Estimated by a model fitted to DFT

Within estimated r²SCAN+rVV10, Co2MnAl (110) on SrTa2O6 (001) (remark: this method failed a lab check: work of separation) is found to have a separation work of 1.31 J m-2.
MoGe2 (101) on CrSb (0001) was studied in estimated r²SCAN+rVV10, where its separation work equals 2.47 J m-2.